formula & symmetry & theory & remark & result \\
\hline
amorphous SiO2/HfO2 gate stack with 50% Sn–50% In oxide dipole layer & - & ML-r2SCAN meta-GGA & a learned potential made the glass; this method failed a lab check; the HfO2 is largely crystalline & Vt shift -0.082 V \\
NbNi2Pd & I4/mmm & ML-r2SCAN+rVV10 & - & estimated band-gap energy 0.00 eV \\